ML-r2SCAN meta-GGA gives Ge and Mn on each other's sites in Ni4GeMn3 (P21/m) (charge: 0) a formation energy of a pair of neighbouring anti-site defects of 0.63 eV.
ML-r²SCAN+rVV10 with HSE06 band edges gives Al(111) on Bi2O3(010) (bismite structure) an n-type Schottky barrier of 0.93 eV.
ML-r²SCAN+rVV10 predicts that amorphous Si–La–Ti–O (18.6 at.% Si, 10.9 at.% La, 5.6 at.% Ti and 64.9 at.% O) (remark: a learned potential made the glass) has a mass density of 4.01 g/cm³.
ML-r²SCAN+U predicts that monoclinic Mn3Al3Cr12Cu9O40 (C2) (300 K) has a κL (isotopically pure) of 9.8 W/m·K.
ML-r2SCAN meta-GGA gives cubic Zn2In (Fd-3m) a ΔHf of 0.10 eV per atom.
ML-r²SCAN+rVV10 gives a film of Fm-3m Pt(111) on Fm-3m MgS(100) (remark: this method failed a lab check) an ideal work of separation (W_sep) of 1.40 J/m2.
ML-r²SCAN+D3 predicts that amorphous SiSbSe (atomic ratio Si:Sb:Se = 7:32:61) (remark: a learned potential made the glass) has a per-atom formation energy of -0.24 eV per atom.
ML-r²SCAN, quasi-harmonic to first order predicts that monoclinic Y6Ga6Co6Ge11 (C2/m) has a mean linear thermal expansion coefficient at 300 K from r2SCAN of 12.0 ppm/°C.
ML-DFT (PBEsol) gives a monoclinic LaRhZn3(10-1) slab (P21/m) an electron work function of 3.47 eV.
ML-HSE06 hybrid DFT gives amorphous Si–Al–O–N (27.1 at.% Si, 9 at.% Al, 56.2 at.% O and 7.7 at.% N) (remark: a learned potential made the glass) a predicted band gap including tail states of 5.16 eV.
ML-r2SCAN meta-GGA gives tetragonal Ti15Mn3Al2CuN16 (P4) a compression modulus of 237 GPa.
ML-r²SCAN+rVV10 with HSE06 band edges gives Fm-3m CaTe(100) on a C2/c CaAl4O7(100) substrate a valence-band offset (film minus the substrate) of 3.41 eV.
ML-HSE06 hybrid DFT predicts that the (110) surface of Tl2ZnCoF6 (Fm-3m) (from the bulk band edges) has an ionization potential (IP) of 7.19 eV.
ML-r2SCAN meta-GGA predicts that orthorhombic LaSn2B3O8 (Pbcn) has a hole mass of 2.03 m_0.
ML-r²SCAN+U gives a triclinic CdV4O10·4H2O(101) slab (P-1) (from the bulk band edges) an ionization potential (IP) of 6.16 eV.
ML-r²SCAN+U predicts that triclinic LiTlSrF6 (P1) has an electron effective mass of 0.85 m_0.
ML-r2SCAN meta-GGA predicts that orthorhombic RbP4N7 (Pnma) has a ΔHf of -0.62 eV per atom.
ML-r2SCAN meta-GGA gives amorphous Si–Zr–O–N (21.9 at.% Si, 16.5 at.% Zr, 30.8 at.% O and 30.8 at.% N) (remark: a learned potential made the glass) an ε(0) of 14.6.
an ML model of a dielectric-dependent hybrid+SOC predicts that the NaNb0.75Sb0.25O3/KTaO3 interface, (001) orientation, at the in-plane lattice constant of GdScO3 (remark: this method failed a lab check) has a valence-band offset (first layer minus the second layer) of 0.01 eV.
ML-r2SCAN meta-GGA gives an orthorhombic CaSn2O4(011) slab (Imma) (from the bulk band edges) an ionization potential (IP) of 3.36 eV.
ML-r2SCAN meta-GGA predicts that an orthorhombic NpIrIn(011) slab (Pmmm) has a surface energy of 1.22 J/m2.
ML-r²SCAN+rVV10 with HSE06 band edges predicts that P21/m TaSe3(001)/P4mm PbTiO3(100) (remark: this method failed a lab check) has an n-type Schottky barrier of 2.31 eV.
ML-r²SCAN with HSE06's shift gives amorphous Pb–Al–Hf–O (36.5 at.% Pb, 8 at.% Al, 2.3 at.% Hf and 53.2 at.% O) (remark: a learned potential made the glass; this method failed a lab check) a predicted optical band gap Eg from the Tauc plot of 2.81 eV.
ML-r2SCAN meta-GGA gives a neutral vacancy on the cadmium sublattice (VCd) in trigonal ordered CdSe0.25S0.75 (P3121) (Cd-rich conditions) an E_form of 3.33 eV.